Properties predicted by machine learning (not simulated directly):

According to ML-r²SCAN with HSE06's shift, amorphous Li24Te76 (remark: a learned potential made the glass; this method failed a lab check) has an estimated Tauc gap of 0.86 eV.
According to ML-r²SCAN with HSE06's shift, amorphous Sn63In27Si10 oxide (remark: a learned potential made the glass; this method failed a lab check) has an estimated Tauc gap of 2.39 eV.
At the ML-r²SCAN with HSE06's shift level, amorphous Zn61La39 oxide (remark: a learned potential made the glass; this method failed a lab check) shows an estimated Tauc gap of 3.50 eV.
According to ML-r²SCAN with HSE06's shift, amorphous C57Al43 oxynitride with 48% N (remark: a learned potential made the glass; this method failed a lab check) has an estimated Tauc gap of 4.25 eV.
At the ML-r²SCAN with HSE06's shift level, amorphous Te-S-Ge (35 at.% S and 13 at.% Ge, balance Te) (remark: a learned potential made the glass; this method failed a lab check) shows an estimated Tauc gap of 0.80 eV.
At the ML-r²SCAN with HSE06's shift level, amorphous Si94Al6 oxynitride with 35% N (remark: a learned potential made the glass; this method failed a lab check) shows an estimated Tauc gap of 5.46 eV.
At the ML-r²SCAN with HSE06's shift level, amorphous SiZrON (35 at.% Si, 1.8 at.% Zr, 42.3 at.% O and 20.9 at.% N) (remark: a learned potential made the glass; this method failed a lab check) shows an estimated Tauc gap of 4.38 eV.
According to ML-r²SCAN with HSE06's shift, amorphous La oxynitride with 5% N (remark: a learned potential made the glass; this method failed a lab check) has an estimated Tauc gap of 3.58 eV.